crystal; theory; remark; result
amorphous 37.9Ta₂O₅·34.5SiO₂·27.6TiO₂; ML-hybrid DFT (HSE06); a learned potential made the glass; predicted E_gap (incl. tail states) 4.5 eV
amorphous 65.6SiO₂·28.6SrO·5.8Ta₂O₅; ML-DFT (r2SCAN); a learned potential made the glass; predicted E_gap (incl. tail states) 4.1 eV
amorphous Si₀.₆₄Ti₀.₃Sr₀.₀₆O₁.₇₇N₀.₁₁₃; ML-hybrid DFT (HSE06); a learned potential made the glass; predicted E_gap (incl. tail states) 3.9 eV
amorphous 62.1SiO₂·29La₂O₃·9Sc₂O₃; ML-DFT (r2SCAN); a learned potential made the glass; predicted E_gap (incl. tail states) 4.5 eV
amorphous Si82Mg11Ti7 oxide; ML-DFT (r2SCAN); a learned potential made the glass; predicted E_gap (incl. tail states) 3.3 eV
amorphous Y65As35 oxide; ML-DFT (r2SCAN); a learned potential made the glass; predicted E_gap (incl. tail states) 3.9 eV
amorphous 49Ta₂O₅·28Al₂O₃·23Ga₂O₃; ML-hybrid DFT (HSE06); a learned potential made the glass; predicted E_gap (incl. tail states) 4.8 eV
amorphous As₃₉Se₆₁; ML-hybrid DFT (HSE06); a learned potential made the glass; predicted gap without tail states 2.2 eV
amorphous Ga₉As₂₈Te₆₃; ML-hybrid DFT (HSE06); a learned potential made the glass; predicted gap without tail states 1.3 eV
amorphous Sb39Al5Se56; ML-r2SCAN+D3; a learned potential made the glass; predicted gap without tail states 1.5 eV
amorphous Sb79Mg8La7Ti6 oxynitride with 12% N; ML-hybrid DFT (HSE06); a learned potential made the glass; predicted E_gap (incl. tail states) 3.1 eV
amorphous 80.2SiO₂·16.8La₂O₃·3Y₂O₃; ML-DFT (r2SCAN); a learned potential made the glass; predicted E_gap (incl. tail states) 4.6 eV
amorphous Ga₁₁Ge₁₁S₇₈; ML-hybrid DFT (HSE06); a learned potential made the glass; predicted gap without tail states 2.6 eV
amorphous 41.3Al₂O₃·41.3SiO₂·17.5Sc₂O₃; ML-hybrid DFT (HSE06); a learned potential made the glass; predicted E_gap (incl. tail states) 5.5 eV
amorphous 72.7SiO₂·21.2La₂O₃·6.1TiO₂; ML-DFT (r2SCAN); a learned potential made the glass; predicted E_gap (incl. tail states) 3.9 eV
amorphous Si₃₃Te₆₇; ML-hybrid DFT (HSE06); a learned potential made the glass; predicted gap without tail states 1.8 eV